CuZn(110) on SnO2(101) (rutile structure) by ML-r²SCAN+rVV10 (remark: this method failed a lab check) → interface separation energy 1.71 J m-2
interface between W(110) and B-terminated Ta$_{2}$B(001) (CuAl2 structure) by ML-r²SCAN+rVV10 (remark: this method failed a lab check) → interface separation energy 5.73 J m-2
interface between Ir(001) and Si-terminated Mo$_{5}$Si$_{3}$(110) (W5Si3 structure) by ML-r²SCAN+rVV10 (remark: this method failed a lab check) → interface separation energy 4.99 J m-2
interface between V(110) and RhSi(001) (FeSi structure) by ML-r²SCAN+rVV10 (remark: this method failed a lab check) → interface separation energy 4.43 J m-2
Tl(0001) on Ni2Si(101) (Co2Si structure) by ML-r²SCAN+rVV10 (remark: this method failed a lab check) → interface separation energy 1.72 J m-2
Ce(001) on VB(101) (CrB structure) by ML-r²SCAN+rVV10 (remark: this method failed a lab check) → interface separation energy 3.49 J m-2
interface between W(110) and Ta-terminated TaN(0001) (tungsten carbide structure) by ML-r²SCAN+rVV10 (remark: this method failed a lab check) → interface separation energy 6.36 J m-2
interface between Al(111) and NiGe(210) (MnP structure) by ML-r²SCAN+rVV10 (remark: this method failed a lab check) → interface separation energy 2.11 J m-2